Estimates, from a fitted model

Datasheet — potassium gadolinium silver selenide (KGd₂AgSe₄)
ML-estimated shear modulus ........ 14.5 GPa
Datasheet — the V-Cr compound VCr₂
ML-estimated shear modulus ........ 102 GPa